Learned estimates of DFT results

ML-r2SCAN+rVV10 run on K2TlAgGe2Te7 (space group P-1, No. 2), 300 K finished: median lifetime (heat carriers) = 5 ps